Learned estimates of DFT results for possibly hypothetical materials (not simulated directly)

Compound, Space group, Functional, Minimum plasma frequency [eV]
Th₃Al₃Ga₂Rh, "P-3, #147", ML-DFT-r2SCAN, 2.22
La2Pd3AgSb4, P-4m2, ML-DFT-r2SCAN, 2.59
NbRhZn, "P-62m, #189", ML-DFT-r2SCAN, 3.21
TbSc₃Cr₄Ge₄C₂, "Cm, #8", ML-DFT-r2SCAN, 0.92
Zr₂Al₄C₅, "R-3m, #166", ML-DFT-r2SCAN, 0.94
YIn₅, "Immm, #71", ML-DFT-r2SCAN, 5.27
LaPd₃Sn, "Imma, #74", ML-DFT-r2SCAN, 2.74
Zr2Ga4C5, R-3m, ML-DFT-r2SCAN, 1.12
Ce₃Al₇Pt₄W, "I4/mmm, #139", ML-DFT-r2SCAN, 1.47
NdNi₂As₂, "P4/nmm, #129", ML-DFT-r2SCAN, 3.01
SrCo₄Bi₂, "P4₂/mnm, #136", ML-DFT-r2SCAN, 2.43
MgIn₁₀Sb₈As₂P₈, "P6₃mc, #186", ML-r²SCAN+rVV10, 0.31
GdAgIn₁₁, "C2/m, #12", ML-DFT-r2SCAN, 4.45
Mg6Ni2Pt, Immm, ML-DFT-r2SCAN, 3.68
LiCu3Bi8Te2, R-3m, ML-r²SCAN+rVV10, 2.05
Ti₂NiPtCu₂Al₂, "P-4m2, #115", ML-DFT-r2SCAN, 2.71
La₂Ag₈As, "Amm2, #38", ML-DFT-r2SCAN, 2.42
YCoNiGa2, I-4m2, ML-DFT-r2SCAN, 3.24
MgIn₈Sn₂, "P4/mmm, #123", ML-DFT-r2SCAN, 6.33
HfTiN₂, "R-3m, #166", ML-DFT-r2SCAN, 6.74
RhIrNbO₆, "P-31c, #163", ML-DFT-r2SCAN, 1.35
La₃Pd₂Zn₉, "Immm, #71", ML-DFT-r2SCAN, 2.72
HfZr₂NbN, "P4/mmm, #123", ML-DFT-r2SCAN, 4.65
Sr2Pd3In, R-3m, ML-DFT-r2SCAN, 3.77